{"formula": "La0.4Al0.3Y0.3O0.81N0.46 glass", "xc": "ML-DFT-r2SCAN", "remark": "a learned potential made the glass", "energy of formation (E_form) [eV atom⁻¹]": -2.60}
{"formula": "Se42Ge38Sb20 glass", "xc": "ML-r2SCAN+D3", "remark": "a learned potential made the glass", "energy of formation (E_form) [eV atom⁻¹]": -0.06}
{"formula": "amorphous As74Ta17La9 oxide", "xc": "ML-DFT-r2SCAN", "remark": "a learned potential made the glass", "energy of formation (E_form) [eV atom⁻¹]": -2.20}
{"formula": "S66Ge34 glass", "xc": "ML-r2SCAN+D3", "remark": "a learned potential made the glass", "energy of formation (E_form) [eV atom⁻¹]": -0.27}
{"formula": "Al0.73Si0.27O0.92N0.48 glass", "xc": "ML-DFT-r2SCAN", "remark": "a learned potential made the glass", "energy of formation (E_form) [eV atom⁻¹]": -2.36}
{"formula": "Si0.51Ti0.28Ba0.21O1.26N0.35 glass", "xc": "ML-DFT-r2SCAN", "remark": "a learned potential made the glass", "energy of formation (E_form) [eV atom⁻¹]": -2.62}
{"formula": "S80Sb12Ga8 glass", "xc": "ML-r2SCAN+D3", "remark": "a learned potential made the glass", "energy of formation (E_form) [eV atom⁻¹]": -0.11}
{"formula": "amorphous Ti60As40 oxynitride with 40% N", "xc": "ML-DFT-r2SCAN", "remark": "a learned potential made the glass", "energy of formation (E_form) [eV atom⁻¹]": -1.73}
{"formula": "Ta2O5-Ga2O3 glass (molar ratio 57:43)", "xc": "ML-DFT-r2SCAN", "remark": "a learned potential made the glass", "energy of formation (E_form) [eV atom⁻¹]": -2.70}
{"formula": "Sc2O3-SiO2 glass (molar ratio 36.1:63.9)", "xc": "ML-DFT-r2SCAN", "remark": "a learned potential made the glass", "energy of formation (E_form) [eV atom⁻¹]": -3.29}
{"formula": "Si0.9Al0.1O1.19N0.51 glass", "xc": "ML-DFT-r2SCAN", "remark": "a learned potential made the glass", "energy of formation (E_form) [eV atom⁻¹]": -2.27}
{"formula": "Se61As24Ga15 glass", "xc": "ML-r2SCAN+D3", "remark": "a learned potential made the glass", "energy of formation (E_form) [eV atom⁻¹]": -0.22}
{"formula": "Si0.47La0.39Y0.14O1.39N0.23 glass", "xc": "ML-DFT-r2SCAN", "remark": "a learned potential made the glass", "energy of formation (E_form) [eV atom⁻¹]": -3.12}
{"formula": "La2O3-SiO2 glass (molar ratio 47.1:52.9)", "xc": "ML-DFT-r2SCAN", "remark": "a learned potential made the glass", "energy of formation (E_form) [eV atom⁻¹]": -3.46}
{"formula": "Si0.84Y0.16O1.02N0.6 glass", "xc": "ML-DFT-r2SCAN", "remark": "a learned potential made the glass", "energy of formation (E_form) [eV atom⁻¹]": -2.27}
{"formula": "Se44Ge37Te10Si7N2 glass", "xc": "ML-r2SCAN+D3", "remark": "a learned potential made the glass", "energy of formation (E_form) [eV atom⁻¹]": -0.16}